Surrogate-model predictions

Nb$_2$C(100) [Pnma]/Pt$_2$Si(100) [I4/mmm] by ML-r²SCAN+rVV10 => interface separation energy 3.4 J/m²
Co$_2$AlSi$_2$(0001) [P$\bar{3}$m1]/Ca$_3$SiO(110) [Pnma] by ML-r²SCAN+rVV10 (remark: this method failed a lab check: work of separation) => interface separation energy 2 J/m²
W5Si3-type Mo$_5$Si$_3$(101)/Al$_3$Sc(111) interface by ML-r²SCAN+rVV10 (remark: this method has passed no lab check, and failed one on pairs that react) => work of interfacial separation per unit area 3.4 J/m²
Nb$_{21}$S$_8$(110) [I4/m]/ScB$_2$(11$\bar{2}$0) [P6/mmm] by ML-r²SCAN+rVV10 => interface separation energy 4.3 J/m²
MgMoN$_2$(0001) [P6$_3$/mmc]/BN(0001) [P6$_3$/mmc] by ML-r²SCAN+rVV10 => interface separation energy 0.6 J/m²
TiC(100) [Fm$\bar{3}$m]/V(110) [Im$\bar{3}$m] by ML-r²SCAN+rVV10 => interface separation energy 4.4 J/m²
P21/c TaON(100) on P63mc AlN(11-20) by ML-r²SCAN+rVV10 => interface separation energy 3.3 J/m²
Pm-3m TaIr3(111) on Pm-3m LiTl(111) by ML-r²SCAN+rVV10 => interface separation energy 2.8 J/m²
zircon-type ZrSiO$_4$(101)/La(001) interface by ML-r²SCAN+rVV10 (remark: this method failed a lab check: a work of adhesion's change between two substrates) => work of interfacial separation per unit area 1.9 J/m²
HfO$_2$(100) [P4$_2$/nmc]/BaZrO$_3$(110) [Pm$\bar{3}$m] by ML-r²SCAN+rVV10 => interface separation energy 2 J/m²
MoO$_2$(100) [P4$_2$/mnm]/Ti$_2$InN(0001) [P6$_3$/mmc] by ML-r²SCAN+rVV10 => interface separation energy 4.3 J/m²
Nb$_5$B$_6$(010) [Cmmm]/NbP(101) [I4$_1$md] by ML-r²SCAN+rVV10 => interface separation energy 4.3 J/m²
TiSi$_2$(010) [Cmcm]/BaTiF$_6$(11$\bar{2}$0) [R$\bar{3}$m] by ML-r²SCAN+rVV10 (remark: this method failed a lab check: work of separation) => interface separation energy 1 J/m²
InTe(100) [Fm$\bar{3}$m]/BeSiN$_2$(010) [Pna2$_1$] by ML-r²SCAN+rVV10 (remark: this method failed a lab check: work of separation) => interface separation energy 0.7 J/m²
Pt3Sn(111) on Ti-ended CaTiO3(010) (orthorhombic perovskite structure) by ML-r²SCAN+rVV10 (remark: this method failed a lab check: a work of adhesion's change between two substrates) => work of interfacial separation per unit area 1.3 J/m²
KTbS$_2$(10$\bar{1}$4) [R$\bar{3}$m]/AgCl(110) [Fm$\bar{3}$m] by ML-r²SCAN+rVV10 => interface separation energy 0.9 J/m²
Pnma PtGe(001) on Pa-3 RuS2(100) by ML-r²SCAN+rVV10 (remark: this method failed a lab check: work of separation) => interface separation energy 1.6 J/m²
CuAl$_2$(101) [I4/mcm]/Ga$_2$O$_3$(100) [C2/m] by ML-r²SCAN+rVV10 (remark: this method failed a lab check: work of separation) => interface separation energy 1 J/m²
MgSe(100) [Fm$\bar{3}$m]/Mg$_3$NF$_3$(100) [Pm$\bar{3}$m] by ML-r²SCAN+rVV10 => interface separation energy 0.5 J/m²
cubic perovskite-type SrVO$_3$(110)/Ni(111) interface by ML-r²SCAN+rVV10 (remark: this method has passed no lab check, and failed one on pairs that react) => work of interfacial separation per unit area 1.5 J/m²
PdTe$_2$(0001) [P$\bar{3}$m1]/BaZnOS(110) [Cmcm] by ML-r²SCAN+rVV10 (remark: this method failed a lab check: work of separation) => interface separation energy 0.6 J/m²
Cu$_3$Sn(021) [Pmmn]/NiS(11$\bar{2}$0) [R3m] by ML-r²SCAN+rVV10 => interface separation energy 1.5 J/m²
Ti$_3$Ge(110) [I$\bar{4}$]/Nb$_5$Se$_4$(110) [I4/m] by ML-r²SCAN+rVV10 => interface separation energy 2 J/m²
Ta$_2$O$_5$(100) [C2/c]/Ag$_2$SO$_4$(001) [Fddd] by ML-r²SCAN+rVV10 => interface separation energy 1.3 J/m²
InTe(110) [Fm$\bar{3}$m]/IrO$_2$(110) [P4$_2$/mnm] by ML-r²SCAN+rVV10 => interface separation energy 1.8 J/m²
La$_2$BiO$_2$(103) [I4/mmm]/CoPt(101) [P4/mmm] by ML-r²SCAN+rVV10 => interface separation energy 1.8 J/m²
Sb$_2$Se$_3$(100) [Pnma]/YScO$_3$(001) [Pnma] by ML-r²SCAN+rVV10 => interface separation energy 0.6 J/m²
Fm-3m Th(111) on Pnma LaYO3(110) by ML-r²SCAN+rVV10 (remark: this method failed a lab check: work of separation) => interface separation energy 1.5 J/m²
P212121 GeF2(101) on P-421m BaTe3(100) by ML-r²SCAN+rVV10 => interface separation energy 0.2 J/m²
Fm-3m HgPo(100) on R-3m As(0001) by ML-r²SCAN+rVV10 => interface separation energy 0.5 J/m²
TiRe(100) [Pm$\bar{3}$m]/CuAl(11$\bar{2}$) [C2/m] by ML-r²SCAN+rVV10 => interface separation energy 4.3 J/m²
HoS(100) [Fm$\bar{3}$m]/CaMoO$_4$(001) [I4$_1$/a] by ML-r²SCAN+rVV10 (remark: this method failed a lab check: work of separation) => interface separation energy 1.4 J/m²